Machine-learning estimates, not calculations

Zr(0001) on VSi2(11−21) (C40 type) by surrogate r²SCAN+rVV10 (remark: this method has passed no lab check, and failed one on pairs that react) => work of separation 4.06 J/m²
RuO2(110)/SrSn(010) interface by surrogate r²SCAN+rVV10 => work of separation 1.91 J/m²
Sc2C(0001)/YPt3(111) interface by surrogate r²SCAN+rVV10 => work of separation 3.72 J/m²
ZnAs2(100)/cubic ZnS(110) interface by surrogate r²SCAN+rVV10 => work of separation 0.33 J/m²
YAg(111)/YSb(100) interface by surrogate r²SCAN+rVV10 => work of separation 1.53 J/m²
YNi2(111)/Mg2Si(111) interface by surrogate r²SCAN+rVV10 (remark: this method failed a lab check: work of separation) => work of separation 2.64 J/m²
Y2BiO2(101)/ErMg(100) interface by surrogate r²SCAN+rVV10 => work of separation 2.14 J/m²
rhombohedral BaTiO3(11-20)/NaLuS2(0001) interface by surrogate r²SCAN+rVV10 => work of separation 0.56 J/m²
Mo2GaC(0001)/Ga2AsP(100) [zincblende (110)] interface by surrogate r²SCAN+rVV10 (remark: this method failed a lab check: work of separation) => work of separation 3.26 J/m²
LaCu2(10-10)/Mo(111) interface by surrogate r²SCAN+rVV10 => work of separation 3.8 J/m²
Pd2B(010)/CsAuCl3(112) interface by surrogate r²SCAN+rVV10 (remark: this method failed a lab check: work of separation) => work of separation 1.04 J/m²
BaO(100)/NaInS2(10-14) interface by surrogate r²SCAN+rVV10 => work of separation 0.85 J/m²